Values estimated by a neural network (not calculations):

1. Mg3TeO6 (magnesium orthotellurate) (No. 33): ML-r²SCAN (remark: without LO-TO splitting) highest-frequency Γ mode without LO–TO splitting 780 1/cm
2. O in Ag at 600 K: ML-r²SCAN Gibbs free energy of grain boundary segregation -0.36 eV
3. ZrNi2Si2 on InGaP2(110): ML-r²SCAN with HSE06 band edges (remark: this method failed a lab check) n-type barrier height 0.79 eV
4. LiCoO2 (lithium cobaltate) (No. 227): ML-r²SCAN+U and HSE06 static ε_r 11.7